Estimates from a network trained on simulations for real and hypothetical materials

[ML-r2SCAN+rVV10] C3H4KN9O3 (P-1, #2): hole mass = 13 m_0
[ML-DFT (r2SCAN)] KLaF4 (Pnma, #62): hole mass = 11 m_0
[ML-r2SCAN+rVV10] AuScTe2 (P-42_1m, #113): hole mass = 0.3 m_0
[ML-r2SCAN+rVV10] ScGaS3 (Pnma, #62): hole mass = 1.3 m_0
[ML-r2SCAN+U] Li6CoOF6 (C2/m, #12): hole mass = 12 m_0
[ML-r2SCAN+rVV10] C10H10N6 (P-1, #2): hole mass = 6 m_0
[ML-r2SCAN+U+rVV10] ScVAt6 (P-31m, #162): hole mass = 2.2 m_0
[ML-DFT (r2SCAN)] BaSrSnO4 (Cmce, #64): hole mass = 3.0 m_0
[ML-DFT (r2SCAN)] SrInH5 (Pbcm, #57): hole mass = 0.8 m_0
[ML-r2SCAN+rVV10] Se16H8Cl2N2O2S2 (P-1, #2): hole mass = 3.0 m_0
[ML-DFT (r2SCAN)] Ba3Sr10Lu3Si16N33 (R-3m, #166): hole mass = 1.6 m_0
[ML-DFT (r2SCAN)] Na2Ni7O14 (P-1, #2): hole mass = 5 m_0
[ML-r2SCAN+U] PaMo4AsO14 (Pmm2, #25): hole mass = 2.3 m_0
[ML-DFT (r2SCAN)] SrTiGe2O7 (C2, #5): hole mass = 3.2 m_0
[ML-DFT (r2SCAN)] ZnSeF (C2, #5): hole mass = 1.2 m_0
[ML-r2SCAN+U] CaNpV4O10 (Pbcm, #57): hole mass = 6 m_0